amorphous Sr46Si44Ti10 oxide was studied in ML-hybrid DFT (HSE06) (remark: a learned potential made the glass), where its estimated band gap (tail states included) equals 4.85 eV. Within ML-DFT (r2SCAN), non-crystalline Si<sub>0.46</sub>Ta<sub>0.43</sub>Y<sub>0.11</sub>O<sub>1.65</sub>N<sub>0.34</sub> (remark: a learned potential made the glass) is found to have an estimated band gap (tail states included) of 2.98 eV. non-crystalline Te<sub>50</sub>Ge<sub>26</sub>As<sub>24</sub> was studied in ML-r2SCAN+D3 (remark: a learned potential made the glass), where its estimated band gap excluding tail states equals 1.00 eV. Within ML-r2SCAN+D3, non-crystalline Se<sub>45</sub>Ge<sub>27</sub>As<sub>23</sub>Te<sub>5</sub> (remark: a learned potential made the glass) is found to have an estimated band gap excluding tail states of 1.44 eV. Within ML-hybrid DFT (HSE06), non-crystalline SiO<sub>2</sub>-Y<sub>2</sub>O<sub>3</sub> (molar ratio 90.7:9.3) (remark: a learned potential made the glass) is found to have an estimated band gap (tail states included) of 6.00 eV. non-crystalline Y<sub>2</sub>O<sub>3</sub>-MgO-SiO<sub>2</sub> (molar ratio 31.6:53.9:14.5) was studied in ML-hybrid DFT (HSE06) (remark: a learned potential made the glass), where its estimated band gap (tail states included) equals 4.91 eV. Within ML-DFT (r2SCAN), non-crystalline Si<sub>0.58</sub>Sc<sub>0.23</sub>La<sub>0.19</sub>O<sub>1.15</sub>N<sub>0.43</sub> (remark: a learned potential made the glass) is found to have an estimated band gap (tail states included) of 3.31 eV. non-crystalline Ti<sub>0.64</sub>Ge<sub>0.36</sub>O<sub>1.08</sub>N<sub>0.61</sub> was studied in ML-DFT (r2SCAN) (remark: a learned potential made the glass), where its estimated band gap (tail states included) equals 2.08 eV.